Surrogate-model predictions

Q: What does ML-estimated HSE06 hybrid DFT give for the $\mathrm{Si_{O}}$–$\mathrm{Cu_{i}}$ pair in polar orthorhombic hafnium oxide (space group Pca2$_1$, orthorhombic)?
A: The E$_b$ for Fermi level at the host's own trapped hole's level (> 0 is attractive) is -2.68 eV.